ML-r²SCAN with HSE06 band edges predicts that the cadmium selenide (000$\bar{1}$)/vanadium aluminum carbide interface (remark: this method failed a lab check) has an electron injection barrier of 0.0 eV.

ML-r²SCAN with HSE06 band edges predicts that the AlGaN$_2$(0001)/WRh$_3$ interface (remark: this method failed a lab check) has an electron injection barrier of 2.4 eV.

ML-r²SCAN with HSE06 band edges gives the In$_2$AsP(001)/palladium monosilicide interface (remark: this method failed a lab check) an electron injection barrier of 0.0 eV.

ML-r²SCAN with HSE06 band edges gives the 4H-SiC(000$\bar{1}$)/TiRh$_3$ interface (remark: this method failed a lab check) an electron injection barrier of 1.3 eV.

ML-r²SCAN with HSE06 band edges predicts that the InGaP$_2$(110)/nickel monoboride interface (remark: this method failed a lab check) has an electron injection barrier of 0.8 eV.

ML-r²SCAN with HSE06 band edges predicts that the silicon(100)/ditungsten boride interface, with interfacial Cl (remark: this method failed a lab check) has an electron injection barrier of 0.5 eV.

ML-r²SCAN with HSE06 band edges gives the silicon(100)/triiron nitride interface (remark: this method failed a lab check) an electron injection barrier of 0.5 eV.

ML-r²SCAN with HSE06 band edges gives MgCu2 on SiGe(001) (remark: this method failed a lab check) an electron injection barrier of 0.5 eV.

ML-r²SCAN with HSE06 band edges predicts that the N-terminated diamond(100)/cobalt distannide interface (remark: this method failed a lab check) has an electron injection barrier of 3.3 eV.

ML-r²SCAN with HSE06 band edges gives the F-terminated diamond(110)/tungsten diboride interface (remark: this method failed a lab check) an electron injection barrier of 1.1 eV.

ML-r²SCAN with HSE06 band edges predicts that VNi2Ga on InP(001) (remark: this method failed a lab check) has an electron injection barrier of 0.2 eV.

ML-r²SCAN with HSE06 band edges predicts that the diamond(111)/ZrNi interface (remark: this method failed a lab check) has an electron injection barrier of 4.1 eV.

ML-r²SCAN with HSE06 band edges predicts that the gallium arsenide (100)/YPt$_2$ interface (remark: this method failed a lab check) has an electron injection barrier of 0.4 eV.

ML-r²SCAN with HSE06 band edges gives the AlGaAs$_2$(110)/Ni$_2$In interface (remark: this method failed a lab check) an electron injection barrier of 0.9 eV.

ML-r²SCAN with HSE06 band edges gives Zr5Te4 on Si(111) (remark: this method failed a lab check) an electron injection barrier of 0.4 eV.

ML-r²SCAN with HSE06 band edges gives the 3C-SiC(110)/diplatinum silicide interface (remark: this method failed a lab check) an electron injection barrier of 0.5 eV.

ML-r²SCAN with HSE06 band edges gives the AlGaSb$_2$(001)/YIr interface (remark: this method failed a lab check) an electron injection barrier of 0.2 eV.

ML-r²SCAN with HSE06 band edges predicts that the SiGe(100)/titanium monosulfide interface (remark: this method failed a lab check) has an electron injection barrier of 0.7 eV.

ML-r²SCAN with HSE06 band edges gives the silicon(100)/ZrOs interface, with interfacial Mo (remark: this method failed a lab check) an electron injection barrier of 0.3 eV.

ML-r²SCAN with HSE06 band edges predicts that TaC on diamond(001) (remark: this method failed a lab check) has an electron injection barrier of 4.3 eV.

ML-r²SCAN with HSE06 band edges predicts that the silicon(111)/WRh$_3$ interface (remark: this method failed a lab check) has an electron injection barrier of 0.6 eV.

ML-r²SCAN with HSE06 band edges gives Zr2Ga on CdS(10-10) (remark: this method failed a lab check) an electron injection barrier of 0.0 eV.

ML-r²SCAN with HSE06 band edges gives the 6H-SiC(000$\bar{1}$)/tantalum disilicide interface (remark: this method failed a lab check) an electron injection barrier of 1.2 eV.

ML-r²SCAN with HSE06 band edges predicts that YSb on β-Ga2O3(010) (remark: this method failed a lab check) has an electron injection barrier of 0.2 eV.